Source of all values: a machine-learned model estimating the named method's output, not calculations or measurements. Some random noise has been added.

For Sn(100) on Mo-ended cubic perovskite-type SrMoO3(001) with an amount of B equivalent to 0.20 ML between them (remark: this method has passed no lab check, and failed one on pairs that react), the ML-predicted r2SCAN+rVV10 film-substrate work of separation (including relaxation, with the impurity remaining on the surface where it is more stable) is 1.45 J/m².
Property: neutral complex binding energy; system: an extra Pt atom between lattice sites immediately neighbouring an interstitial F atom in TiO2 (I41/amd); ML-predicted HSE06 value: 3.2 eV.
Note on the Mo(110)/rock salt-type ZrN(110) interface after the addition of Cl at an areal density of 12.4 nm^-2 (remark: not checked against measurements): relaxed interfacial work of separation with ML-predicted r2SCAN is 2.0 J/m2.
For the relaxed work of separation for the Ba(110)/Zr-ended ZrB2(0001) (aluminium diboride structure) interface with B at 2.00 monolayer coverage (remark: this method has passed no lab check, and failed one on pairs that react), the ML-predicted r2SCAN+rVV10 value is about 2.7 J/m2.
The ML-predicted r2SCAN+rVV10 interfacial work of separation (both surfaces relaxed, impurity retained by the one that binds it more strongly) for the NiAl(110)/LaScO3(100) (orthorhombic perovskite structure) junction incorporating 1/2 ML of Ti (remark: this method failed a lab check: a work of adhesion's change between two substrates) is 2.23 J/m2.
Property: relaxed work of adhesion; system: a film of Mo(110) on Sr-ended SrHfO3(010) (orthorhombic perovskite structure) with Zr impurities at 3.0e14 cm⁻² at the interface (remark: this method failed a lab check: a work of adhesion's change between two substrates); ML-predicted r2SCAN+rVV10 value: about 1.6 J/m2.
Property: pair binding energy; system: a single Ta atom replacing Si immediately neighbouring a single Al interstitial in SiGe (remark: all defects neutral); ML-predicted HSE06 value: 1.5 eV.
